Machine-learning estimates for real and hypothetical materials (not simulated directly)

With ML-r²SCAN, we obtain for Gd2Ti2MnO8 (110) (No. 35) (from the bulk band edges) an ionization energy of 4.66 eV. With ML-r²SCAN, we obtain for Pb2Ga4SiO10 (0001) (No. 146) (from the bulk band edges) an ionization energy of 6.19 eV.